crystal	space group	case	method	E_form [eV]
RbHf4N5 (rubidium hafnium nitride)	#160	neutral Rb monovacancy, Rb-rich	ML-r²SCAN	0.40
Sr2PdZrO6 (strontium palladium zirconium oxide)	#14	neutral O monovacancy, O-rich	ML-r²SCAN	2.90
intermetallic Ba5Sr2Au	#36	neutral Au monovacancy, Au-rich	ML-r²SCAN	1.62
ScTi2N3 (scandium titanium nitride)	#71	neutral N monovacancy, N-rich	ML-r²SCAN	3.42
Ca3SnF2 (calcium tin fluoride)	#63	neutral Ca monovacancy, Ca-rich	ML-r²SCAN	2.53
Ga2TeF4	P21/c	neutral F vacancy, F-rich	ML-r²SCAN	4.65
MgCd3S4 (magnesium cadmium sulfide)	#115	neutral S monovacancy, S-rich	ML-r²SCAN	3.11
intermetallic Hf6RhPd	#92	neutral Rh monovacancy, Rh-rich	ML-PBEsol	3.40
KCrTi2N4 (potassium chromium titanium nitride)	#74	neutral N monovacancy, N-rich	ML-r²SCAN	1.85
Bi2 Cl2 O1 Sr2 Ti2	#139	neutral Sr monovacancy, Sr-rich	ML-r²SCAN	3.33
ScTiN2 (scandium titanium nitride)	#129	neutral N monovacancy, N-rich	ML-r²SCAN	3.53
Co1 O6 Ta1 Te1	#8	neutral O monovacancy, O-rich	ML-r2SCAN+U	3.15